Surrogate-model predictions

Crystal; Functional; Remark; Result
rock-salt LuN(100)/anti-Ruddlesden–Popper Ca₄Bi₂O(001) junction; surrogate r2SCAN+rVV10; -; separation work 0.71 J/m^2
Pb(001) on polar orthorhombic hafnia-structured ZrO₂(110); surrogate r2SCAN+rVV10; this method failed a lab check: a work of adhesion's change between two substrates; ideal work of separation (W_sep) 0.59 J/m^2
Fm-3m Co2FeGa(100) on Pnnm OsAs2(010); surrogate r2SCAN+rVV10; this method failed a lab check: work of separation; separation work 2.79 J/m^2
ferroelectric orthorhombic ZrO₂(110)/γ-Sr₂GeSe₄(010) junction; surrogate r2SCAN+rVV10; -; separation work 0.92 J/m^2